These calculated values have been blurred a little, so none is exact.

At the approximate HSE06 level, the binding energy (positive if they attract) (between neutral defects) for the Ca_La–Hf_Al center in rhombohedral LaAlO₃ (R-3c) is 5.43 eV.
Note on Sn on Ga's site next to a vacancy of Ga in zinc-blende GaAs (F-43m) (remark: Sn_Ga–v_Ga can rearrange into a lower defect; v_Ga can rearrange into a lower defect): binding energy (positive if they attract) (between neutral defects) with approximate HSE06 is 1.45 eV.
Next is the In_Zn–N_Se center in zinc-blende ZnSe, where approximate HSE06 puts the binding energy (positive if they attract) (between neutral defects) at 3.09 eV.
Approximate HSE06 binding energy (positive if they attract) (between neutral defects) for the V_As–V_B center in cubic BAs (remark: v_As–v_B can rearrange into a lower defect; v_As(0) can rearrange into a lower defect): about 2.4 eV.
Estimated binding energy (positive if they attract) (between neutral defects) for Mg on Hf's site next to W on Hf's site in monoclinic HfO2 (P21/c) (approximate HSE06): 4.95 eV.
Going by approximate HSE06, the binding energy (positive if they attract) (between neutral defects) for the B_Si–F_C center in 4H-SiC (P6₃mc) should be about 4.74 eV.
The entry for the Na_Ca–O_F center in cubic CaF₂ (remark: the host may rearrange around Na_Ca–O_F(0)) records the approximate HSE06 binding energy (positive if they attract) (between neutral defects) as 1.55 eV.
Approximate HSE06 | F on O's site next to a vacancy of Y in cubic Y2O3 (Ia-3) | binding energy (positive if they attract) (between neutral defects) | 4.28 eV
Note that the approximate HSE06 binding energy (positive if they attract) (between neutral defects) for the F_O–V_Si center in zircon-type HfSiO₄ (remark: the host may rearrange around F_O–v_Si(0); F_O–v_Si can rearrange into a lower defect; v_Si(0) can rearrange into a lower defect; v_Si can rearrange into a lower defect) is about 6.85 eV.
The approximate HSE06 result for the binding energy (positive if they attract) (between neutral defects) of the Ga_Si–S_Si center in diamond cubic Si is 2.14 eV.
Property: binding energy (positive if they attract) (between neutral defects); system: the Cl_C–Ti_Si center in 4H-SiC; approximate HSE06 value: about 1.10 eV.
System: the La_Hf–Hᵢ center in HfZrO₄ (Pc, ordered mixed crystal); functional: approximate HSE06; binding energy (positive if they attract) (between neutral defects): about 4.6 eV.
